Approximate values from a learned model for real and hypothetical materials (not first-principles results):

Crystal  Symmetry  Method  Polaron-renormalized electron effective mass [m0]
Al4CdP4Te  R3m  ML-r²SCAN+rVV10 and r²SCAN  0.45
NaYBaS3  P21/m  ML-r²SCAN+rVV10 and r²SCAN  0.88
BH46C24NO8  Cc  ML-r2SCAN  12.0
Al5Er3Ba2Ge2O18  Cc  ML-r2SCAN  0.73
AgCsSe  P4/nmm  ML-r²SCAN+rVV10 and r²SCAN  0.245
HfCaTeO6  P-31c  ML-r2SCAN  1.16
C7H7MgNO6  C2/c  ML-r2SCAN  10.7
CaSnBi2O6  R-3  ML-r2SCAN  1.71